Surrogate-model predictions

[ML-estimated HSE06] monoclinic HfO2, 1NN complex of the Ta_Hf substitutional defect with one Cr atom in an interstitial position: binding energy for E_F pinned at the conduction band's bottom = 0.2 eV
[ML-estimated r2SCAN] zircon, ZrSiO4, mobile interstitial Pt, q = +2: migration barrier = 1.06 eV
[estimated HSE06] 4H-SiC (P63mc), Ga_C-Ti_Si complex (remark: shallow levels aren't counted): transition level above valence band (+2/+1) = 0.17 eV
[ML-predicted r2SCAN] GaP (F-43m), Se_P–V_P complex, q = +2, zinc-blende: rate-limiting migration barrier = 2.75 eV
[ML-estimated HSE06] cubic Y2O3, oxygen vacancy beside substitutional copper on the yttrium sublattice: complex binding energy for total charge +1 = 1.85 eV
[estimated HSE06] silicon, nearest-neighbour configuration of interstitial Na and the Si_i defect (remark: shallow levels aren't counted): transition level for +3/+1 relative to the VBM = 0.16 eV
[estimated HSE06] ZB GaAs, single Fe atom replacing Ga directly beside Y occupying one Ga site: Fermi-level-dependent binding energy at mid-gap = 0.08 eV
[surrogate HSE06] alpha-Al2O3, B on Al's site next to interstitial Na: binding energy (positive if they attract) (B_Al(+1) + Na_i(+1) → B_Al–Na_i(+2)) = 0.25 eV
[estimated HSE06] monoclinic Ga2O3, C_O substitutional defect with one Re atom in place of a host Ga atom as its nearest neighbour: binding energy, neutral complex from neutral partners = 1.66 eV
[ML-predicted HSE06] monoclinic ZrO2, substitutional boron on the zirconium sublattice paired with interstitial sodium: fixed-charge binding energy for B_Zr(-2) + Na_i(+1) → B_Zr–Na_i(-1) = 1.54 eV
[estimated r2SCAN] AlN (P63mc), Fe on interstitial sites [+3], wurtzite: diffusion barrier = 2.08 eV
[estimated HSE06] HfSiO4 (I41/amd), B on the Hf sublattice and Mg occupying one Hf site on neighbouring sites (remark: shallow levels aren't counted): (-2/-3) level measured from the valence band maximum = 1.92 eV
[ML-estimated HSE06] tetragonal SrTiO3, complex of a Si atom occupying a Ti site and Si substituting for Ti: binding energy, neutral complex from neutral partners = -0.01 eV
[surrogate HSE06] bixbyite Sc2O3, Be_Sc-In_Sc pair: binding energy of the pair in charge state +1 = 0.29 eV
[estimated r2SCAN] Cu2O (Pn-3m), In interstitial, q = +1, cuprite: activation energy for migration = 0.32 eV
[surrogate HSE06] CuAu-I ordered InGaAs₂, calcium substitutional on gallium paired with the vanadium interstitial, ordered alloy (remark: shallow levels aren't counted): (+/0) donor level above the valence band = 0.58 eV
[estimated HSE06] GeO2 (P42/mnm), interstitial Y diffusion, rutile, charge +1: migration enthalpy = 1.09 eV
[ML-estimated HSE06] wurtzite GaN (P63mc), first-neighbour pair formed by the Se_N substitutional defect and a single As atom replacing N: binding energy when E_F lies at the valence band's top = -0.12 eV
[ML-estimated HSE06] bulk 2H-WSe2, substitutional Mo on the W sublattice paired with substitutional Ti on the W sublattice: binding energy (positive if they attract) (between neutral defects) = -0.09 eV
[ML-HSE06] InGaZnO4 (P2/m), Ag on Ga's site next to Nb on In's site, an ordered alloy: binding energy (positive if they attract) (Ag_Ga(-2) + Nb_In(+2) → Ag_Ga–Nb_In(0)) = 1.38 eV
[surrogate HSE06] C (Fd-3m), Si on C's site next to interstitial F: charge-conserving binding energy for Si_C(0) + F_i(-1) → Si_C–F_i(-1) = -0.22 eV
[estimated HSE06] HfZrO4 (Pc), Y on Zr's site next to interstitial O, an ordered alloy (remark: shallow levels aren't counted): location of ε(+1/-1) above the valence band edge = 1.15 eV
[ML-HSE06] fluorite CaF2, Sn on Ca's site next to a vacancy of F (remark: shallow levels aren't counted): -2/-3 level, VBM-referenced = 8.97 eV
[ML-predicted r2SCAN] germanium, Ta_int with charge +2: migration barrier = 1.76 eV
[estimated HSE06] rutile (TiO2), 1NN complex of an extra O atom between lattice sites with one Na atom in an interstitial position: binding energy with the Fermi level at the host's own trapped hole's level = -0.33 eV
[estimated r2SCAN] α-quartz SiO2, interstitial Te atom in charge state 0: migration energy = 0.6 eV
[ML-predicted HSE06] β-Si3N4, Ge on Si's site next to Sn on Si's site: complex binding energy for total charge -2 = 0.07 eV
[ML-predicted r2SCAN] ZnS (F-43m), W atom at an interstitial site with charge +2, zinc-blende: hopping barrier for long-range diffusion = 1.14 eV
[ML-predicted HSE06] zinc-blende InP, single Cr interstitial paired with a single Mg atom replacing In at nearest-neighbour distance (remark: shallow levels aren't counted): +1/0 ionization level above the VBM = 0.78 eV
[surrogate HSE06] rutile SnO2, nearest-neighbor pair of titanium in place of one tin atom and carbon substituting for oxygen: binding energy of the complex formed via C_O(+6) + Ti_Sn(0) → C_O–Ti_Sn(+6) = 1.15 eV